Properties predicted by machine learning for materials that may not exist:

Calculations on NaMgPS<sub>4</sub> in R3 (300 K) with ML-r2SCAN+rVV10 yield a lattice thermal conductivity including grain-boundary scattering (100 nm grains) of 0.87 W/m·K. Calculations on ZnSeO<sub>3</sub> in Pnma (300 K) with ML-r2SCAN yield a lattice thermal conductivity including grain-boundary scattering (100 nm grains) of 1.87 W/m·K. With ML-r2SCAN, we obtain for AgDyS<sub>2</sub> in R-3m (300 K) a lattice thermal conductivity including grain-boundary scattering (100 nm grains) of 1.56 W/m·K. With ML-r2SCAN, we obtain for BaCdTi<sub>2</sub>Ge<sub>2</sub>O<sub>10</sub> in P2<sub>1</sub> (300 K) a lattice thermal conductivity including grain-boundary scattering (100 nm grains) of 2.00 W/m·K. With ML-r2SCAN, we obtain for CaCoN3 in C2/m (at 300 K) a lattice thermal conductivity including grain-boundary scattering (100 nm grains) of 2.42 W/m·K. Calculations on PO<sub>2</sub> in P-1 (300 K) with ML-r2SCAN+rVV10 yield a lattice thermal conductivity including grain-boundary scattering (100 nm grains) of 3.38 W/m·K. With ML-r2SCAN+rVV10, we obtain for Sr<sub>3</sub>CaY<sub>3</sub>LuS<sub>10</sub> in Cmmm (300 K) a lattice thermal conductivity including grain-boundary scattering (100 nm grains) of 2.51 W/m·K. Calculations on AgFe(SeO<sub>4</sub>)<sub>2</sub> in C2/m (300 K) with ML-r2SCAN+U yield a lattice thermal conductivity including grain-boundary scattering (100 nm grains) of 1.12 W/m·K. With ML-r2SCAN, we obtain for LiBiO<sub>3</sub> in R-3 (300 K) a lattice thermal conductivity including grain-boundary scattering (100 nm grains) of 2.86 W/m·K. With ML-r2SCAN+U+rVV10, we obtain for MnO<sub>2</sub> in R-3m (300 K) a lattice thermal conductivity including grain-boundary scattering (100 nm grains) of 46 W/m·K. Calculations on Ni<sub>2</sub>Mn<sub>3</sub>O<sub>8</sub> in P6<sub>3</sub>mc (300 K) with ML-r2SCAN+U yield a lattice thermal conductivity including grain-boundary scattering (100 nm grains) of 9.9 W/m·K. Calculations on BiAsO<sub>4</sub> in P2<sub>1</sub>/m (300 K) with ML-r2SCAN yield a lattice thermal conductivity including grain-boundary scattering (100 nm grains) of 2.16 W/m·K.